Properties predicted by machine learning for materials that may not exist

compound, symmetry, case, functional, remark, result
Mg2AsO3(NbO4), "Cm, monoclinic", -, ML-HSE, -, ε_∞ 3.23
tetragonal NbAs (103) grown on trigonal SiO2 (01-11), -, -, ML-r2SCAN+rVV10, this method failed a lab check, interface separation energy 0.95 J m-2
Bi2Te3(0001) surface, "R-3m, rhombohedral", from the bulk band edges, ML-HSE, -, ionization potential 5.35 eV
In2Te3, "Cc, monoclinic", "neutral V_Te, Te-rich conditions", ML-r2SCANh, -, defect formation energy 1.27 eV
amorphous Ge0.67Sb0.05P0.06S0.22, -, -, ML-r2SCAN+rVV10, a learned potential made the glass, ΔE_form 0.05 eV atom⁻¹
Mg2SbI, "I-42d, tetragonal", temperature: 300, ML-r2SCAN+rVV10, -, direction-averaged phonon thermal conductivity of the isotopically pure crystal at room temperature from the Boltzmann transport equation with r2SCAN 1.37 W m⁻¹ K⁻¹
Mg30NiCoO32, "P4/mmm, tetragonal", -, ML-r2SCAN+U, -, estimated E_g 3.52 eV
tetragonal Mo2N (100) grown on hexagonal WN (10-10), -, -, ML-r2SCAN+rVV10, this method failed a lab check, interface separation energy 3.43 J m-2
Nb4VMo14Ir3W42, P-42m, -, ML-r²SCAN, -, Drude plasma frequency 5.12 eV
Ba2YFeO5, P21/c, "Ba on Y's site, in the growth that favours it most", ML-r2SCAN with HSE06 band edges, further charges may be stable, E_form (E_F at midgap) 0.83 eV
Aurivillius-phase SrBi2Nb2O9, "Cmc21, orthorhombic", T/K = 300, ML-r²SCAN, -, lattice thermal conductivity κ_pure of isotopically pure material 1.41 W m⁻¹ K⁻¹
Sb2PoSe2, "R3m, rhombohedral", -, ML-r2SCAN+rVV10, -, estimated E_g 0.31 eV
P-6m2 NbN(10-10) on Pnma Cs2S(100), -, -, ML-r2SCAN+rVV10 with HSE06 band edges, this method failed a lab check, n-type SBH 2.93 eV
amorphous Nb0.61Ta0.39O2.5, -, -, ML-r2SCAN+rVV10, a learned potential made the glass, Young's modulus 73 GPa
amorphous Ge0.49Sn0.41Ga0.1O1.95, -, -, ML-r2SCAN+rVV10, a learned potential made the glass, Young's modulus 87 GPa
CuGaF4, "C2/c, monoclinic", "neutral V_F, F-rich conditions", ML-r²SCAN, -, defect formation energy 4.53 eV
TaW2Mo(-112) surface, "P1, triclinic", -, ML-r²SCAN, -, work function Φ 4.69 eV
AlMnFeGe2, "I-4m2, tetragonal", -, ML-r²SCAN, -, bulk elastic modulus 98 GPa
a-B0.6Al0.4O0.91N0.39/Si, -, -, ML-r2SCAN with hybrid band edges, a learned potential made the glass; this method failed a lab check, "conduction band offset (CBO, B0.6Al0.4O0.91N0.39 relative to Si) 2.36 eV"
LiTi3GeAs3(100) surface, "Pm-3m, cubic", -, ML-r²SCAN, -, γ_surf 0.60 J m-2
Ti5TaFe4, "P4/mmm, tetragonal", -, ML-r²SCAN, -, ΔE_f -0.17 eV atom⁻¹
LiBaAsS4, "P21/m, monoclinic", -, ML-r2SCAN+rVV10, -, electron band mass 0.74 m_0
Au, Fm-3m, dilute S solute, ML-r²SCAN, -, impurity solution energy relative to its pure element 1.44 eV
β-Al0.75In0.25GaO3/β-(Al0.75In0.25)2O3 interface (substrate: β-Al0.25In0.25Ga1.5O3(010)), -, -, an ML model of a dielectric-dependent hybrid + SOC, this method failed a lab check, CBO (β-Al1.5In0.5O3 − β-Al0.75In0.25GaO3) 0.31 eV